These calculated values have been blurred a little, so none is exact

approximate HSE06 gives a nearest-neighbor pair of substitutional Zr on the Hf sublattice and a F_O substitution in monoclinic HfO2 a binding energy (positive if they attract) (F_O(+1) + Zr_Hf(0) → F_O–Zr_Hf(+1)) of 0.07 eV.